Every entry in this file is a machine-learned estimate of what the listed functional would return, not a calculated or measured result. Some random noise has been added.

The surrogate r2SCAN functional places the film-substrate work of separation (including relaxation, with the impurity remaining on the surface where it is more stable) for the In(101)/X1 oxyorthosilicate-type La2SiO5(-101) interface after the addition of 5.5 Cr atoms per square nanometre (remark: not checked against measurements) at 0.65 J/m2.
Going by surrogate HSE06, the neutral-state binding energy for one Fe atom in place of a host Si atom and a single Te atom replacing Si in adjacent positions in the Si lattice should be 2.6 eV.
Evaluating the segregation energy (dopant energy at the best interface site minus that inside the semiconductor) for Mg substituting for Si at the boundary between Si(001) and a film of Ti2N (relaxed from COD 1100031) (remark: an idealized interface) with surrogate r2SCAN gives about -2.3 eV.
For the solute segregation energy (energy with the dopant at its preferred interface site less that with it in the semiconductor) for an interstitial Fe atom at the plane of contact between W (bcc) and SiGe(001) (remark: an idealized interface), the surrogate r2SCAN value is about -2.0 eV.
At the surrogate r2SCAN+rVV10 level, the separation energy per unit area (after relaxation, impurity kept on the side that minimizes the energy) for an interface holding H at a coverage of 1.29 ML between Sb(0001) and Mo-ended cubic perovskite-type SrMoO3(001) (remark: this method has passed no lab check, and failed one on pairs that react) is about 0.4 J/m².
